Estimates, from a fitted model

For each compound: ML-estimated band gap [electronvolts]; ML-estimated energy of formation [eV atom⁻¹]
Cs2ZnGe3O8 = 5.00, -2.02
Sr1.6Ba5.4Co6O18 = 1.11, -2.12
K3DyAs2 (P-3m1) = 0.93, -0.82
tetragonal AlSbTe4 (No. 112) = 0.58, -0.31
SrAlBO4 = 6.59, -3.26
Tl2SCl6 = 2.61, -0.68
Mg2.5Sr2.5SeTe4 = 2.71, -1.57
K2Zn3Te4 = 2.52, -0.81
Cu3.76Ag0.24Fe6O13 = 1.54, -1.42
Gd3.3Sc0.7S6 = 1.87, -2.31
Ca2.4Zn0.6Al2H6CrO8F8 = 3.81, -2.59
Sr3Y2MgTe4S3 = 2.07, -1.94
Ho0.02Er0.98Pd0.96Sb = 0.20, -1.19
MnAg2GeS4 = 2.35, -0.51
Tl4Ca0.2Pb0.8Se3 = 0.52, -0.45
Sn0.63In0.37S = 1.14, -0.57